# Estimates from a network trained on simulations

Crystal & Space group & Method & mh* (ab plane) [m_0] \\
\hline
Fr2OsCl5F & #107 & ML-r2SCAN+rVV10 & 4.1 \\
Sr8Hf3Ge5O24 & I41/a & ML-r2SCAN+U & 5.5 \\
BaPr2NiO5 & I4/mcm & ML-r2SCAN & 3.2 \\
MgCa2CdS4 & #121 & ML-r2SCAN+rVV10 & 1.90 \\
Ba2NiN2 & I4/mmm & ML-r2SCAN & 2.45 \\
KTl(CN)4 & I41/a & ML-r2SCAN & 11.9 \\
RbPt2S3 & R-3m & ML-r2SCAN & 1.99 \\
CuMgHgAlTe4 & #82 & ML-r2SCAN & 0.69 \\
SnCa2F8 & #121 & ML-r2SCAN & 8.9 \\
PtAg2GeS4 & #121 & ML-r2SCAN & 1.07 \\
RbAl(SeO4)2 & P-3 & ML-r2SCAN & 4.6 \\
AsAmTeO6 & #163 & ML-r2SCAN & 11.1 \\
Rb3Sr2F7 & #139 & ML-r2SCAN & 7.7 \\
CeNF & #129 & ML-r2SCAN & 1.35 \\
AgGa2SbO6 & #146 & ML-r2SCAN & 5.2 \\
Hg2AlCr3S8 & #166 & ML-r2SCAN & 2.12 \\
RbSnSb & #186 & ML-r2SCAN+rVV10 & 0.70 \\
Tl2PtBr2I4 & #139 & ML-r2SCAN+rVV10 & 0.88 \\
RbSbO2 & #152 & ML-r2SCAN+U & 2.81 \\
KRbPbCl4 & #107 & ML-r2SCAN+rVV10 & 0.274 \\
Rb4HgCl6 & P63/m & ML-r2SCAN+rVV10 & 12.0 \\
Cs2KRbZn2F8 & #99 & ML-r2SCAN & 2.06 \\
CaBeAsF & #129 & ML-r2SCAN & 0.277 \\
MgZn2N2 & P-3m1 & ML-r2SCAN & 1.01 \\
Rb2Fr2MgSb2 & #166 & ML-r2SCAN+rVV10 & 1.77 \\
PTeCl & #156 & ML-r2SCAN+rVV10 & 0.79 \\
CaSrRu2O8 & R-3 & ML-r2SCAN & 12.5 \\
PtGeO4 & #109 & ML-r2SCAN & 2.17 \\
Ba6ScCr(SbO3)6 & #148 & ML-r2SCAN+U & 4.3 \\
K2NbSBr5 & #107 & ML-r2SCAN+rVV10 & 1.74 \\
KNaHfF6 & #163 & ML-r2SCAN+rVV10 & 38 \\